Approximate values from a learned model for real and hypothetical materials (not simulated directly).

Ca<sub>3</sub>MgTe<sub>4</sub> [I-42m], neutral V<sub>Mg</sub> center, Mg-rich growth conditions | ML-r2SCAN+rVV10 | E<sub>f</sub> 4.53 eV
Mg<sub>2</sub>Ge<sub>3</sub>O<sub>8</sub> [C2/m], N<sub>O</sub> center | ML-r2SCAN with HSE06 band edges (remark: further charges may be stable) | (0/1−) acceptor level above the valence band 2.48 eV
ThPN<sub>3</sub> [I4<sub>1</sub>/a] | ML-DFT (r2SCAN) | ΔE<sub>f</sub> -1.43 eV per atom
LiIO<sub>4</sub> (lithium periodate) [I4<sub>1</sub>/a] | ML-hybrid DFT (HSE06) | predicted bandgap energy 4.16 eV
Fe<sub>54</sub>B<sub>22</sub>Ta<sub>13</sub>Hf<sub>11</sub> amorphous alloy | ML-DFT (r2SCAN) (remark: a learned potential made the glass) | density 10.35 g/cm3
Cs<sub>3</sub>Ir<sub>8</sub>O<sub>16</sub> [C2/m] | ML-hybrid DFT (HSE06) | high-frequency dielectric constant ε<sub>∞</sub> 7.92
C24H24O18Yb2 [P-3m1], (0001) surface | ML-r2SCAN+rVV10 | specific surface energy 0.13 J/m²
a-Si<sub>0.74</sub>Al<sub>0.21</sub>Ti<sub>0.05</sub>O<sub>1.523</sub>N<sub>0.248</sub> | ML-DFT (r2SCAN) (remark: a learned potential made the glass) | predicted energy gap including band tails 2.67 eV
LiZrInF4 [P21/m] | ML-r2SCAN+rVV10 | hole effective mass m<sub>p</sub>* 0.75 m_0
Sb<sub>3</sub>Au–amorphous HfSiO<sub>4</sub> interface, with 2 interfacial O atoms per nm² | ML-DFT (r2SCAN) (remark: a learned potential made the glass; this method failed a lab check) | effective work function 5.02 eV
NH4V3O8 [P21/m], (12-2) surface | ML-DFT (r2SCAN) | r²SCAN adsorption energy of N 2.23 eV
CoTaMnO<sub>6</sub> [P4<sub>2</sub>nm] | ML-r2SCAN+U | hole effective mass m<sub>p</sub>* 2.94 m_0
Be2GeO4 [Pnnm] | ML-DFT (r2SCAN) | isotope-pure κ<sub>ph</sub> at T = 300 K, averaged over directions (BTE, r2SCAN) 23.1 W/m·K
F-43m BeSe(100) on P-1 HfZrO4(001) [baddeleyite (001)] | ML-r2SCAN+rVV10 (remark: this method failed a lab check) | ideal work of separation 1.99 J/m²
Mn3AuC2 [P-3m1], (0001) surface | ML-DFT (r2SCAN) | specific surface energy 1.16 J/m²
BiInO<sub>3</sub> (bismuth indate) [R-3] | ML-r2SCAN+rVV10 | shear modulus G 27.2 GPa
Ti<sub>4</sub>Si<sub>6</sub>B<sub>10</sub>Pb<sub>5</sub>Se<sub>40</sub> [P-1] | ML-r2SCAN+rVV10 | static dielectric constant ε<sub>0</sub> 17.3
KCu(VO<sub>3</sub>)F<sub>2</sub> [Pbcm] | ML-r2SCAN and HSE06 | high-frequency dielectric constant ε<sub>∞</sub> 3.12
Ag<sub>2</sub>HgO<sub>2</sub> [P4<sub>3</sub>2<sub>1</sub>2] | ML-HSEsol | static dielectric constant ε<sub>0</sub> 8.8
ZrTi<sub>3</sub>P<sub>4</sub>O<sub>16</sub>F<sub>4</sub> [P1], at 300 kelvin | ML-DFT (r2SCAN) | lattice thermal conductivity without isotope scattering 2.84 W/m·K
β-AlGaO<sub>3</sub>/β-Al<sub>0.75</sub>Ga<sub>1.25</sub>O<sub>3</sub> interface, coherently strained to (010)-oriented β-Al<sub>1.5</sub>In<sub>0.25</sub>Ga<sub>0.25</sub>O<sub>3</sub> | an ML model of a dielectric-dependent hybrid+SOC (remark: this method failed a lab check) | ΔE<sub>c</sub> (β-Al<sub>0.75</sub>Ga<sub>1.25</sub>O<sub>3</sub> relative to β-AlGaO<sub>3</sub>) -0.33 eV
C<sub>13</sub>H<sub>16</sub>FB<sub>5</sub>O<sub>2</sub>Se<sub>2</sub> [P-1] | ML-r2SCAN+rVV10 | hole effective mass m<sub>p</sub>* 6.1 m_0
majindeite (Mg<sub>2</sub>Mo<sub>3</sub>O<sub>8</sub>), Re<sub>Mo</sub> center | ML-hybrid DFT (HSE06) (remark: further charges may be stable) | (1+/0) donor level above the valence band 1.25 eV
Cu2MgZrS4 [I-4], (101) surface | an ML model of the study of adsorption in HSE06+D4 (starting from r2SCAN+rVV10's structures) | HSE06-D4 E<sub>ad</sub> of S -0.02 eV
Ni<sub>2</sub>Al<sub>2</sub>O<sub>5</sub> [P-3m1], (10-12) surface | ML-DFT (r2SCAN) | IP 5.24 eV
amorphous 70.2TiO<sub>2</sub>–19Nb<sub>2</sub>O<sub>5</sub>–10.7SiO<sub>2</sub> (mol%) | ML-r2SCAN+rVV10 (remark: a learned potential made the glass) | density 3.98 g/cm3
Bi<sub>3</sub>Ti–amorphous Al<sub>2</sub>O<sub>3</sub> interface | ML-DFT (r2SCAN) (remark: a learned potential made the glass; this method failed a lab check) | effective work function 4.23 eV
Pd<sub>2</sub>MnGe [Fm-3m], (1 1 0) surface | ML-DFT (r2SCAN) | specific surface energy 1.11 J/m²
Au(001) on W2B(101) (CuAl2 structure) | ML-r2SCAN+rVV10 (remark: this method failed a lab check) | ideal work of separation 3.60 J/m²
K3AlAs2 [P-1], Sc on Al's site | ML-r2SCAN+rVV10 with HSE06 band edges (remark: further charges may be stable) | (1+/0) donor level above the valence band 0.09 eV
Y<sub>3</sub>Ge<sub>6</sub>Ga<sub>5</sub> [Pm] | ML-DFT (r2SCAN) | predicted bandgap energy 0.00 eV
LaMg<sub>3</sub>Ru [P2<sub>1</sub>/m] | ML-DFT (r2SCAN) | ω<sub>p</sub> 3.06 eV